At the ML-r²SCAN level, the Y₂In/AlN (101̄0) interface shows an interfacial energy per unit area (γ_int) of 1.10 J/m².
At the ML-r2SCAN+rVV10 level, a two-layer YGaI slab (remark: this method failed a lab check) shows an interlayer separation energy of 0.236 J/m².
According to ML-r²SCAN, BBeCCaN (No. 127) (temperature: 300) has a directionally averaged lattice thermal conductivity κl at room temperature for a monoisotopic composition (Peierls–Boltzmann equation, r2SCAN) of 22.0 W/(m K).
According to ML-r²SCAN, the (131) surface of Mg7Pd2Ni2 (C2/m) has a work function φ of 3.90 eV.